These calculated values have been blurred a little, so none is exact

approximate HSE06 predicts that the B_Si-V_Si pair in silicon has a binding energy with pair and constituents neutral of 0.73 eV.

approximate HSE06 predicts that the Si vacancy directly beside one C atom in place of a host Si atom in 3C-SiC (remark: C_Si–v_Si can rearrange into a lower defect; v_Si can rearrange into a lower defect) has a complex binding energy with E_F at mid-gap of 0.44 eV.

approximate HSE06 gives a nearest-neighbor pair of S replacing an O atom and an As_Si substitution in alpha-quartz SiO2 in P3221 a binding energy (positive if they attract) (As_Si(0) + S_O(0) → As_Si–S_O(0)) of 0.86 eV.

approximate HSE06 predicts that the Be_Ga-F_N complex in wurtzite GaN in P63mc has a binding energy when E_F lies at the conduction band's bottom of 1.18 eV.

approximate HSE06 predicts that interstitial Au diffusion in GeO2 in P42/mnm (rutile, charge +1) has an energy barrier for diffusion (excluding formation) (along [0 0 1]) of 0.02 eV.

approximate HSE06 gives a single Ta atom replacing Hf immediately neighbouring one Si atom in place of a host Hf atom in polar orthorhombic HfO2 a location of ε(+2/+1) above the valence band edge of 0.7 eV.

approximate HSE06 predicts that Be on Al's site next to Zr on Al's site in wurtzite AlN (remark: at or just beyond a band edge in HSE06) has a -1/-2 ionization level above the VBM of 5.79 eV.

approximate HSE06 predicts that fluorine at an oxygen site paired with silicon on the gallium site in beta-Ga2O3 has a charge-conserving binding energy for F_O(+1) + Si_Ga(+1) → F_O–Si_Ga(+2) of -0.68 eV.